Machine-learning estimates (not first-principles results)

| compound | space group | case | method | remark | result |
|---|---|---|---|---|---|
| ZrC/6H-SiC (000-1) contact | - | - | ML-r²SCAN with HSE06 band edges | this method failed a lab check | barrier height ΦBn 1.49 eV |
| Rb2AgGaF6 | Fm-3m | - | ML-DFT (r2SCAN) | - | effective mass of a hole (m*h) 3.03 m_e |
| In0.3125Ga0.6875As0.9375Sb0.0625/In0.5625Al0.4375As heterojunction, strained to GaSb (001) | - | - | ML-HSE06 + spin-orbit coupling | this method failed a lab check | band offset VBM(In0.3125Ga0.6875As0.9375Sb0.0625) − VBM(In0.5625Al0.4375As) 0.38 eV |
| rhombohedral MgAl10O16 | R3m | at 300 K | ML-DFT (r2SCAN) | - | monoisotopic lattice thermal conductivity 25.4 W/m-K |
| Sr0.5Pb0.5TiO3/Sr0.5Ca0.5SnO3 heterojunction, strained to NdScO3 (001) | - | - | an ML model of a dielectric-dependent hybrid + spin-orbit coupling | this method failed a lab check | band offset VBM(Sr0.5Pb0.5TiO3) − VBM(Sr0.5Ca0.5SnO3) 1.74 eV |
| Mg3Nb2O8 | C2/m | - | ML-DFT (r2SCAN) | - | average linear thermal expansivity at room temperature 7.6 10⁻⁶/K |
| a-In39.04Sn0.8O60.16 | - | - | ML-DFT (r2SCAN) | a learned potential made the glass | static relative permittivity 16.0 |
| orthorhombic lanthanum cuprate | - | paired Cu-on-La and La-on-Cu antisites, charge: 0 | ML-DFT (r2SCAN) | - | defect formation energy E_form of a closely spaced antisite pair 3.48 eV |
| Sb (0001) on VN (110) (rock salt type) | - | - | ML-r²SCAN+rVV10 | this method failed a lab check | ideal work of separation (W_sep) 1.16 J/m^2 |
| BaW2Au4O13 | P-1 | samarium-for-gold substitution | ML-r²SCAN with HSE06 band edges | further charges may be stable; 4f levels left out | (+/0) defect level above the top of the valence band 0.69 eV |
| amorphous SiO2/HfO2 interface modified by an oxide layer of 75 at.% W and 25 at.% Zr on a cation basis | - | - | ML-DFT (r2SCAN) | a learned potential made the glass; this method failed a lab check; the HfO2 is largely crystalline | ΔVt -0.177 V |
| Zr2Ga/CdSe (0001) contact | - | - | ML-DFT (r2SCAN) | - | areal energy density of the interface -0.62 J/m^2 |